Predictions of a model fitted to DFT for real and hypothetical materials (not first-principles results)

With ML-DFT (r2SCAN), we obtain for the (10-17) surface of KNF6 (R-3m) (from the bulk band edges) an ionization energy of 9.1 eV.

With ML-r²SCAN+rVV10, we obtain for CrCu2Se4 in bilayer form (remark: this method failed a lab check) a separation work of 0.35 J/m^2.